Ru-Cu-Ga compound Ru4CuGa5 (space group P4/mmm, no. 123) | ML-r²SCAN | calculated density: 10.1 g/cc